{"formula": "GaAl₃O₆", "sg": "No. 146", "case": "F interstitial defect (Fᵢ)", "xc": "an ML model of the study of a defect (r2SCAN, against HSE06's band edges)", "remark": "further charges may be stable", "ΔH_f of the defect at E_F = E_VBM + E_g/2 in its most favorable growth limit [eV]": 4.9}